A fitted model's guesses (not calculations):

Within ML-r2SCAN+rVV10, BiSbS in P-4m2 is found to have an interband contribution to ε2 at 1.25 eV of 21.7.
Within ML-r2SCAN, Mg3Ir12As in P4/mmm, No. 123 is found to have an interband contribution to ε2 at 1.25 eV of 52.6.
Al2CrCuSnPt7 in R-3 was studied in ML-r2SCAN, where its interband contribution to ε2 at 1.25 eV equals 37.6.
BaPt3As in Cmcm, No. 63 was studied in ML-r2SCAN, where its interband contribution to ε2 at 1.25 eV equals 21.9.
Within ML-r2SCAN, Sc2AgSn5 in Amm2 is found to have an interband contribution to ε2 at 1.25 eV of 45.8.
Nb3PGa in Cmcm, No. 63 was studied in ML-r2SCAN, where its interband contribution to ε2 at 1.25 eV equals 32.0.
Hf6WBi2 in I4/mmm, No. 139 was studied in ML-r2SCAN, where its interband contribution to ε2 at 1.25 eV equals 25.9.
Within ML-r2SCAN, TaPd5Ni2 in I4/mmm, No. 139 is found to have an interband contribution to ε2 at 1.25 eV of 47.6.
Dy3Ru6Al2 in Im-3m, No. 229 was studied in ML-r2SCAN, where its interband contribution to ε2 at 1.25 eV equals 43.9.
Zr2Rh4Pt2P in I4/mmm, No. 139 was studied in ML-r2SCAN, where its interband contribution to ε2 at 1.25 eV equals 24.1.
ScSiTi in Cmcm, No. 63 was studied in ML-r2SCAN, where its interband contribution to ε2 at 1.25 eV equals 22.7.
Within ML-r2SCAN, Ba8In2Mo6P3 in I4/mcm, No. 140 is found to have an interband contribution to ε2 at 1.25 eV of 16.3.